Estimated by a model fitted to DFT

4H-SiC (space group P63mc), Ti at a site normally held by Si adjacent to N at a site normally held by Si
functional: estimated HSE06
energy released by the reaction N_Si(+1) + Ti_Si(0) → N_Si–Ti_Si(+1): 0.32 eV